Machine-learning estimates for known or invented materials (not simulated directly):

ML-r2SCAN run on Ti3IrC4 [Pm-3m], Ir and Ti on each other's sites, charge: 0 finished: formation energy of a pair of neighbouring anti-site defects = 1.73 eV
ML-r2SCAN+U run on CdV3O8 [Iba2], V and Cd on each other's sites, charge: 0 finished: formation energy of a pair of neighbouring anti-site defects = 0.68 eV
ML-r2SCAN run on orthorhombic CaV2O4 [C222_1], V–Ca exchange defect, charge: 0 finished: formation energy of a pair of neighbouring anti-site defects = 2.88 eV
ML-r2SCAN run on triclinic ordered Ga0.5Al1.5Se3 [P-1], pair of Al_Ga and Ga_Al antisite defects, charge: 0 finished: formation energy of a pair of neighbouring anti-site defects = -0.03 eV
ML-r2SCAN+rVV10 run on tetragonal ThSiS4 [I4_1/a], pair of Si_Th and Th_Si antisite defects, charge: 0 finished: formation energy of a pair of neighbouring anti-site defects = 4.00 eV
ML-r2SCAN run on Nb2TlSn4S11 [R-3m], S and Nb on each other's sites, charge: 0 finished: formation energy of a pair of neighbouring anti-site defects = 3.46 eV
ML-r2SCAN+rVV10 run on Al2SbAs [P-4m2], As and Sb on each other's sites, charge: 0 finished: formation energy of a pair of neighbouring anti-site defects = -0.22 eV
ML-r2SCAN run on hexagonal La4ScNiRu5Au8 [P6_3mc], pair of Sc_La and La_Sc antisite defects, charge: 0 finished: formation energy of a pair of neighbouring anti-site defects = 0.41 eV